ScInTe3 (P2/m) by ML-HSE06 with spin-orbit coupling where it matters, over all directions → mean electron mass 0.56 m_e